Approximate values from a learned model (not simulated directly):

Formula & Symmetry & System & Method & Remark & Result \\
\hline
(10$\bar{1}$4) Cu$_{3}$NbSSe$_{3}$ surface & R3m, no. 160 & - & ML-r²SCAN+rVV10 & - & ionization energy 4.9 eV \\
Ti2InSb3 & P-4m2 & (114) surface & ML-PBEsol & - & surface formation energy 0.9 J/m2 \\
CdSe & F$\bar{4}$3m, no. 216 & - & ML-r²SCAN+rVV10 & - & direction-averaged phonon thermal conductivity of the isotopically pure crystal at 300 K from the Boltzmann transport equation with r2SCAN 7 W/(m K) \\
melt-quenched amorphous Ge$_{15}$P$_{11}$Se$_{74}$ & - & - & ML-r²SCAN with HSE06's shift & a learned potential made the glass; this method failed a lab check & predicted Tauc optical gap 1.7 eV \\
Ga$_{2}$S$_{3}$SbSe$_{3}$Y & P4/mmm, no. 123 & - & ML-DD-r²SCANH with spin-orbit coupling & - & predicted bandgap energy 1.8 eV \\
amorphous Mg80Ti20 oxide & - & - & ML-r2SCAN & a learned potential made the glass & static k value 13 \\
Ta6Ga5Si6 & I4/mmm & - & ML-r²SCAN+rVV10 & - & predicted bandgap energy 0.0 eV \\
crystalline WZr gate on a-ZrO$_{2}$ & - & - & ML-r2SCAN & a learned potential made the glass & ideal work of separation with unrelaxed surfaces 4.1 J/m2 \\
Fm-3m Al(110) on I-42d CuBS2(110) & - & - & ML-r²SCAN+rVV10 with HSE06 band edges & this method failed a lab check & barrier height Φ$_{Bn}$ 1.3 eV \\
(101) CoH$_{4}$Zn$_{2}$ surface & Cmcm, no. 63 & - & ML-r2SCAN & - & surface formation energy 0.4 J/m2 \\
argyrodite-type Ag$_{7}$S$_{6}$Ta & Pc, no. 7 & $\mathrm{W_{Ta}}$ defect & ML-DD-RSH-CAM & further charges may be stable & acceptor ionization energy (-/0) 1.8 eV \\
Cr3Ga on InGaP2(110) & - & - & ML-r2SCAN & - & γ$_{int}$ 1.4 J/m2 \\
junction between GaP$_{0.1875}$As$_{0.8125}$ and AlAs$_{0.3125}$P$_{0.625}$Sb$_{0.0625}$, coherently strained to (110)-oriented Ge & - & - & ML-HSE06 + spin-orbit coupling & this method failed a lab check & electron barrier from GaAs$_{0.8125}$P$_{0.1875}$ into AlAs$_{0.3125}$P$_{0.625}$Sb$_{0.0625}$ -0.2 eV \\
Pt2ZnAl2 & P-3m1 & neutral Al vacancy, Al-rich & ML-r2SCAN & - & formation energy 2.6 eV \\
NiO$_{6}$TeTi & P$\bar{3}$1c, no. 163 & - & ML-r²SCAN+U & - & CBM effective mass 1.4 m₀ \\
amorphous Ge68S19Te13 & - & - & ML-r²SCAN+rVV10 & a learned potential made the glass & Young's modulus 51 GPa \\